{"formula": "cubic VH₂ (110)/orthorhombic GeSe (100) interface", "xc": "ML-r2SCAN+rVV10 with HSE06 band edges", "remark": "this method failed a lab check", "barrier height ΦBn [eV]": 0.4}
{"formula": "Ga₂RhSc (112) surface", "sg": "No. 63", "xc": "ML-r²SCAN", "surface energy per unit area [J/m²]": 1.4}
{"formula": "Be₄Se₅Zn (100) surface", "sg": "No. 5", "xc": "ML-r2SCAN+rVV10", "ionisation energy [eV]": 6.2}
{"formula": "Cd₃MgS₄", "sg": "No. 115", "xc": "ML-r2SCAN+D4", "estimated energy band gap [eV]": 2.1}
{"formula": "glassy TiSiNbOx (Ti:Si:Nb = 76:14:10)", "xc": "ML-r2SCAN+rVV10", "remark": "a learned potential made the glass", "density ρ [g/cm^3]": 3.7}
{"formula": "Zn2MnTa2O8", "sg": "C2/c", "case": "Zn migration by the interstitial mechanism, charge: 2, path: the easiest", "xc": "ML-HSE06 on a learned potential's paths", "migration barrier [eV]": 0.9}
{"formula": "Bi₂FeO₆Sc", "sg": "No. 4", "case": "Sc vacancy (V_Sc) diffusion, ion charge: 2, path: the easiest", "xc": "ML-r2SCAN on a learned potential's paths", "migration barrier [eV]": 2.6}
{"formula": "Li3VS4", "sg": "P-43m", "xc": "ML-r2SCAN+rVV10", "estimated energy band gap [eV]": 2.1}